Q: What does ML-r2SCAN with HSE06 band edges give for Fe_{Sn} in Mg2SnSiP4 (space group I-4) (remark: further charges may be stable)?
A: The acceptor level (-1/0) above E_v is 0.80 eV.

Q: What does ML-hybrid DFT (HSE06) give for Li on Ca's site in Ca2ThSi8O20 (space group I422) (remark: further charges may be stable)?
A: The acceptor level (-1/0) above E_v is 1.16 eV.

Q: What does ML-hybrid DFT (HSE06) give for Pr_{i} in PrOF (space group P4/nmm) (remark: further charges may be stable; 4f levels left out)?
A: The acceptor level (-1/0) above E_v is 5.37 eV.

Q: What does ML-r2SCAN with HSE06 band edges give for V_{Au} in TiAuIn (space group R3m) (remark: further charges may be stable)?
A: The acceptor level (-1/0) above E_v is 0.29 eV.

Q: What does ML-DD-RSH-CAM give for Mg_{Tb} in TbSF (space group P4/nmm) (remark: further charges may be stable; 4f levels left out)?
A: The acceptor level (-1/0) above E_v is 0.47 eV.

Task: estimate the ML-r2SCAN with HSE06 band edges result for Tm on Si's site in SiGeO4 (space group Cmmm) (remark: further charges may be stable; 4f levels left out).
Answer: acceptor level (-1/0) above E_v 1.06 eV

Task: estimate the ML-hybrid DFT (HSE06) result for B_{C} in C8H10ClN3O (space group P-1) (remark: further charges may be stable).
Answer: acceptor level (-1/0) above E_v 2.00 eV

Q: What does ML-DD-RSH-CAM give for Zr_{W} in WOsSe2S2 (space group P-6m2) (remark: further charges may be stable)?
A: The acceptor level (-1/0) above E_v is 0.20 eV.